Ga8As7Sb [R3m], Se on Sb's site by ML-HSE06 (remark: further charges may be stable) -> (0/-1) thermodynamic transition level above the valence band edge 1.0 eV
S3Sc2 (100) [Pnma, No. 62] by ML-r2SCAN -> ionization potential (IP) 6.5 eV
LiNa3Ni6Se8 [R-3, No. 148] by ML-r2SCAN -> bulk elastic modulus 48 GPa
non-crystalline As27Sb9Se38S26 by ML-r2SCAN+D3 (remark: a learned potential made the glass) -> predicted bandgap without tail states 1.7 eV
Al2O3 covered by crystalline La by ML-r2SCAN (remark: a learned potential made the glass; this method failed a lab check) -> effective workfunction Φ_eff 3.4 eV
MoO(AsO4) [P4/n], at 300 K by ML-r2SCAN+U+rVV10 -> κL (isotopically pure) 10 W/m-K
SrNa2RuF8 [P2/m] by ML-r2SCAN (remark: without LO-TO splitting) -> maximum zone-center phonon frequency (no LO-TO splitting) 603 1/cm
CeFeSi-type GdGeTi (111) by ML-r2SCAN -> specific surface energy 1.4 J/m^2
AlFeMoTi [P2_1, No. 4] by ML-r2SCAN, quasi-harmonic to first order -> r²SCAN orientation-averaged coefficient of linear thermal expansion at room temperature 8 ppm/°C
Cu2SiTi [I4_1/amd, No. 141], Cu–Ti antisite pair, charge: 0 by ML-r2SCAN -> energy cost of swapping two nearby atoms 1.8 eV
As2O8S [P-1, No. 2] by ML-HSE06 -> predicted energy gap 3.8 eV
2L-IMoTe4 by ML-r2SCAN+rVV10 (remark: this method failed a lab check) -> separation energy per unit area 0.30 J/m^2